ML estimates for materials that may not exist (not simulated directly):

## O5TlGa2 (I4/mcm)
ML-r²SCAN+rVV10 results
bulk modulus B0: 144 GPa

## MnPdSb (F-43m)
ML-r²SCAN results
formation energy per atom: -0.5 eV/atom

## NaMnMoO5 (sodium manganese molybdenum oxide) (Pn-3m)
ML-r²SCAN results
estimated band-gap energy: 0.8 eV

## LaPtAl6 (P4/mmm)
ML-r²SCAN results
bulk modulus B0: 96 GPa